Estimates for ideal, clean interfaces

estimated r2SCAN+rVV10 predicts that Nb2GaC(0001) with a FeRh(110) overlayer has a work of separation of 4.69 J/m2.

estimated r2SCAN+rVV10 predicts that AlB2(10-12) with a CaAg(111) overlayer has a work of separation of 2.07 J/m2.

estimated r2SCAN+rVV10 predicts that an Ir(001)/AlPO4(10−12) stack (remark: this method failed a lab check: a work of adhesion's change between two substrates) has a work of separation of 0.94 J/m2.

estimated r2SCAN+rVV10 gives SrAgP(10-14) with a Ni3P(100) overlayer (remark: this method failed a lab check: work of separation) a work of separation of 2.04 J/m2.